crystal	theory	remark	valence offset (film less substrate) [eV]
RuSb2(110) [Pnnm] deposited on LaAlO3(110) [Pm-3m]	ML-r²SCAN+rVV10 with HSE06 band edges	-	2.8
KI(100) [Fm-3m] deposited on RbHoSe2(11-20) [R-3m], coincidence cell 2	ML-r²SCAN+rVV10 with HSE06 band edges	4f levels left out	-1.2